Surrogate-model predictions for materials that may not exist.

| Crystal | Symmetry | Functional | Result |
|---|---|---|---|
| MoBrF8 | C2 | ML-DFT (r2SCAN) | electronic part of the relative permittivity at the r²SCAN level 2.46 |
| calcium magnesium zinc fluoride (CaMg2ZnF8) | Cmmm | ML-DFT (r2SCAN) | optical dielectric constant 2.05 |